formula & space group & case & functional & result \\
\hline
Ca$_2$RhGa & R3m & (0001) face & ML-RPBE & adsorption energy of H by RPBE -0.41 eV \\
IrZn$_2$Al$_4$ & Cmcm & (010) face & an ML model of the study of adsorption in HSE06 (starting from r2SCAN's structures) & adsorption energy of S by HSE06 -1.71 eV \\